Calculated results with some random noise added

crystal & system & functional & result \\
\hline
α-Al2O3 & substitutional Ti on the Al site next to Si occupying one Al site & approximate HSE06 & binding energy for all-neutral constituents 2.18 eV \\
monoclinic HfO2 & single Ta atom replacing Hf paired with N occupying one O site at nearest-neighbour distance & approximate HSE06 & energy released by the reaction N_O(+2) + Ta_Hf(+1) → N_O–Ta_Hf(+3) -0.14 eV \\